Estimates for ideal, clean interfaces

{"compound": "Fm-3m nickel(110) covered by Fm-3m thorium(111)", "method": "ML-predicted r²SCAN+rVV10", "W_sep [J/m²]": 4.24}
{"compound": "Fddd titanium digermanide (010) covered by I4/mmm NbGa3(101)", "method": "ML-predicted r²SCAN+rVV10", "W_sep [J/m²]": 2.6}
{"compound": "R-3m Ti8C5(0001) covered by P-3m1 discandium carbide (0001)", "method": "ML-predicted r²SCAN+rVV10", "W_sep [J/m²]": 3.57}
{"compound": "Pnnm iron diarsenide (101) covered by Fm-3m palladium(110)", "method": "ML-predicted r²SCAN+rVV10", "remark": "this method failed a lab check: work of separation", "W_sep [J/m²]": 3.12}
{"compound": "Pm-3m LuMg(110) on F-43m YNiSb(100)", "method": "ML-predicted r²SCAN+rVV10", "remark": "this method failed a lab check: work of separation", "W_sep [J/m²]": 2.12}
{"compound": "Imma Ca3GeO(110) on Fddd BaAu2P4(011)", "method": "ML-predicted r²SCAN+rVV10", "W_sep [J/m²]": 1.8}
{"compound": "Pm-3m ZrIr3(100) covered by Pnnm nickel diantimonide (010)", "method": "ML-predicted r²SCAN+rVV10", "W_sep [J/m²]": 3.13}
{"compound": "P-6m2 TaN(10-10) on Pm-3m YbPd(110)", "method": "ML-predicted r²SCAN+rVV10", "W_sep [J/m²]": 1.97}